Estimated by a model fitted to DFT

We ran estimated HSE06 on the S_O-Sn_In pair in bixbyite In2O3 and found that its binding energy (positive if they attract) (S_O(+4) + Sn_In(+1) → S_O–Sn_In(+5)) is -1.43 eV.
When Al on Ge's site next to interstitial C in α-Ge is calculated with ML-estimated HSE06, the binding energy at E_F = the valence band's top is 0.98 eV.
We ran ML-HSE06 on a Sc_C substitution paired with a C vacancy in 4H-SiC and found that its binding energy evaluated at the valence band's top is 0.69 eV.
We ran estimated HSE06 on the nearest-neighbour configuration of the Hf_Ga substitutional defect and the In-on-Ga substitution in wurtzite GaN and found that its energy gain upon Hf_Ga(+1) + In_Ga(0) → Hf_Ga–In_Ga(+1) is 0.02 eV.